Estimates from a network trained on simulations (not calculations):

We ran ML-r2SCAN on amorphous Zn41Sn26Sb24Bi9 oxide (remark: a learned potential made the glass) and found that its static dielectric constant is 15.6.
When non-crystalline 55Al₂O₃-24.8SiO₂-20.2HfO₂ (mol%) is calculated with ML-r2SCAN (remark: a learned potential made the glass), the static dielectric constant is 9.0.
When amorphous Ta79Se21 oxide is calculated with ML-r2SCAN (remark: a learned potential made the glass), the static dielectric constant is 17.7.
When non-crystalline 78GeO₂-22Al₂O₃ (mol%) is calculated with ML-r2SCAN (remark: a learned potential made the glass), the static dielectric constant is 7.25.
When non-crystalline Ge₄₂Sb₁₆As₃Se₃₉ is calculated with ML-r2SCAN (remark: a learned potential made the glass), the static dielectric constant is 23.4.
We ran ML-r2SCAN on non-crystalline Zr₀.₆₉Al₀.₃₁O₀.₈₈₄N₀.₆₄ (remark: a learned potential made the glass) and found that its static dielectric constant is 23.0.
We ran ML-r2SCAN on non-crystalline 40.2Al₂O₃-30.3ZrO₂-11.4P₂O₅-18.2SrO (mol%) (remark: a learned potential made the glass) and found that its static dielectric constant is 10.1.
We ran ML-r2SCAN on amorphous Ca69Al20Sn11 oxide (remark: a learned potential made the glass) and found that its static dielectric constant is 12.7.
We ran ML-r2SCAN on non-crystalline 30B₂O₃-23.8Al₂O₃-46.2SiO₂ (mol%) (remark: a learned potential made the glass) and found that its static dielectric constant is 4.58.
We ran ML-r2SCAN on amorphous As19Se70Te11 (remark: a learned potential made the glass) and found that its static dielectric constant is 12.5.
When non-crystalline 81.1SiO₂-6.1La₂O₃-5P₂O₅-7.8MgO (mol%) is calculated with ML-r2SCAN (remark: a learned potential made the glass), the static dielectric constant is 5.88.
We ran ML-r2SCAN on amorphous In35Ga34Sn31 oxide (remark: a learned potential made the glass) and found that its static dielectric constant is 14.4.
We ran ML-r2SCAN on non-crystalline 43.4ZnO-42.3SiO₂-14.3P₂O₅ (mol%) (remark: a learned potential made the glass) and found that its static dielectric constant is 6.21.
When amorphous Si95Zr5 oxynitride with 67% N is calculated with ML-r2SCAN (remark: a learned potential made the glass), the static dielectric constant is 7.8.
When amorphous La36Fe33Ti31 oxide is calculated with ML-r2SCAN (remark: a learned potential made the glass), the static dielectric constant is 21.7.
When non-crystalline Al₀.₄₃Y₀.₂₉Mg₀.₂₈O₀.₉₃₉N₀.₂₈₁ is calculated with ML-r2SCAN (remark: a learned potential made the glass), the static dielectric constant is 12.8.
When amorphous Ca63Ti37 oxide is calculated with ML-r2SCAN (remark: a learned potential made the glass), the static dielectric constant is 16.0.
We ran ML-r2SCAN on non-crystalline Sb₂₄As₂₂S₄₈Te₆ (remark: a learned potential made the glass) and found that its static dielectric constant is 17.6.
We ran ML-r2SCAN on non-crystalline 46.6TiO₂-39.8HfO₂-13.6Al₂O₃ (mol%) (remark: a learned potential made the glass) and found that its static dielectric constant is 19.6.
When non-crystalline 57Al₂O₃-29B₂O₃-14Y₂O₃ (mol%) is calculated with ML-r2SCAN (remark: a learned potential made the glass), the static dielectric constant is 8.4.
When non-crystalline 57.5Nb₂O₅-28.3WO₃-14.2SrO (mol%) is calculated with ML-r2SCAN (remark: a learned potential made the glass), the static dielectric constant is 18.3.
When non-crystalline Si₀.₆₂Ti₀.₃₈O₁.₂₁₇N₀.₅₂₂ is calculated with ML-r2SCAN (remark: a learned potential made the glass), the static dielectric constant is 10.6.
We ran ML-r2SCAN on non-crystalline 35.1Li₂O-33.8WO₃-21.6SiO₂-9.5GeO₂ (mol%) (remark: a learned potential made the glass) and found that its static dielectric constant is 8.5.
When non-crystalline 70.5ZrO₂-16.8HfO₂-5.3La₂O₃-7.4TiO₂ (mol%) is calculated with ML-r2SCAN (remark: a learned potential made the glass), the static dielectric constant is 23.5.
We ran ML-r2SCAN on amorphous Si76B21Ge3 oxide (remark: a learned potential made the glass) and found that its static dielectric constant is 3.69.
When non-crystalline 27.4In₂O₃-28MgO-25.5HfO₂-19.1SnO₂ (mol%) is calculated with ML-r2SCAN (remark: a learned potential made the glass), the static dielectric constant is 15.8.
We ran ML-r2SCAN on non-crystalline 68.5ZnO-22.8SnO₂-8.7Ga₂O₃ (mol%) (remark: a learned potential made the glass) and found that its static dielectric constant is 13.5.
When non-crystalline 52.9ZrO₂-17.6Nb₂O₅-22.4SiO₂-7.1CaO (mol%) is calculated with ML-r2SCAN (remark: a learned potential made the glass), the static dielectric constant is 17.4.
We ran ML-r2SCAN on non-crystalline 59SiO₂-28.2Bi₂O₃-12.8TiO₂ (mol%) (remark: a learned potential made the glass) and found that its static dielectric constant is 14.1.
We ran ML-r2SCAN on amorphous Fe62Nb17Ti13Pt8 oxide (remark: a learned potential made the glass) and found that its static dielectric constant is 19.5.
We ran ML-r2SCAN on non-crystalline 83.7SiO₂-9.9P₂O₅-6.4Li₂O (mol%) (remark: a learned potential made the glass) and found that its static dielectric constant is 4.33.
We ran ML-r2SCAN on non-crystalline Ga₃₂Ge₃₇Te₃₁ (remark: a learned potential made the glass) and found that its static dielectric constant is 19.5.